Surrogate-model predictions

baddeleyite (ZrO2), Ti–Nb defect pair (TiZr–NbZr)
functional: ML-estimated HSE06
remark: shallow levels aren't counted
acceptor ionization energy (0/-1): 4 eV

zinc-blende CdTe (space group F-43m), Hf on Cd's site next to a vacancy of Te
functional: surrogate HSE06
remark: shallow levels aren't counted
E(+4/+2) - E_VBM: 0.32 eV

baddeleyite-type HfO2, Cr–vacancy defect pair (Cr_i–V_Hf)
functional: ML-predicted HSE06
remark: shallow levels aren't counted
E(-1/-2) - E_VBM: 2.99 eV

hexagonal BN, K–C defect pair (KB–CN)
functional: ML-predicted HSE06
remark: shallow levels aren't counted
E(-2/-3) - E_VBM: 4.88 eV

zircon-type ZrSiO4, Li–H defect pair (Li_i–H_i)
functional: ML-estimated HSE06
remark: shallow levels aren't counted
E(0/-2) - E_VBM: 6.27 eV

indium phosphide (InP), O–Co defect pair (O_i–Co_i)
functional: ML-HSE06
remark: shallow levels aren't counted
E(+2/+1) - E_VBM: 0.26 eV

Si, Ni–Cl defect pair (Ni_i–Cl_i)
functional: ML-estimated HSE06
remark: shallow levels aren't counted
E(+1/0) - E_VBM: 1.02 eV

HfZrO4 (space group Pc), Ba on Hf's site next to Re on Zr's site, an ordered alloy
functional: estimated HSE06
remark: shallow levels aren't counted
E(-3/-4) - E_VBM: 5.17 eV

hafnon (HfSiO4), Zn–As defect pair (ZnSi–AsHf)
functional: estimated HSE06
remark: shallow levels aren't counted
E(-1/-3) - E_VBM: 4.44 eV

α-Al2O3 (space group R-3c), Ti on Al's site next to interstitial Cr
functional: ML-HSE06
remark: shallow levels aren't counted
E(+4/+3) - E_VBM: 1.13 eV

Si2N2O (space group Cmc21), Fe on Si's site next to Te on O's site
functional: ML-HSE06
remark: shallow levels aren't counted
E(+2/+1) - E_VBM: 0.59 eV

alpha-quartz GeO2, Se–S defect pair (SeO–SO)
functional: estimated HSE06
remark: shallow levels aren't counted
E(+3/+2) - E_VBM: 0.31 eV